ML estimates for real and hypothetical materials

formula; functional; remark; electron barrier [eV]
CdSe(000-1) contacted by IrSn2; ML-r2SCAN with HSE06 band edges; this method failed a lab check; 0.1
c-BN(110) contacted by TiH2; ML-r2SCAN with HSE06 band edges; this method failed a lab check; 3.2